Surrogate-model predictions

formula, symmetry, system, functional, remark, result
monoclinic HfO2, -, 1NN complex of the Lu_Hf substitutional defect with Sn at a site normally held by Hf, ML-estimated HSE06, shallow levels aren't counted, position of the 0/-1 level above the VBM 0.58 eV
4H-SiC, P63mc, single P atom replacing C in the first coordination shell of one Cl atom in an interstitial position, ML-predicted HSE06, shallow levels aren't counted, transition level above valence band (+2/0) 1.86 eV
theta-Al2O3, C2/m, nearest-neighbor pair of a Li atom at an interstitial site and Cl replacing an O atom, estimated HSE06, shallow levels aren't counted, thermodynamic charge transition level (+2/0) from the valence band 5.42 eV